a-Zr<sub>0.31</sub>Te<sub>0.23</sub>Se<sub>0.25</sub>S<sub>0.21</sub> by ML-r2SCAN with HSE06's shift (remark: a learned potential made the glass; this method failed a lab check) -> predicted Tauc band gap 1.49 eV
a-Ge<sub>0.56</sub>Te<sub>0.08</sub>Se<sub>0.36</sub> by ML-r2SCAN with HSE06's shift (remark: a learned potential made the glass; this method failed a lab check) -> predicted Tauc band gap 0.55 eV
a-La<sub>0.74</sub>Hf<sub>0.18</sub>Zr<sub>0.08</sub>O<sub>1.63</sub> by ML-r2SCAN with HSE06's shift (remark: a learned potential made the glass; this method failed a lab check) -> predicted Tauc band gap 5.13 eV
amorphous Ta71Al19Sc10 oxide by ML-r2SCAN with HSE06's shift (remark: a learned potential made the glass; this method failed a lab check) -> predicted Tauc band gap 4.79 eV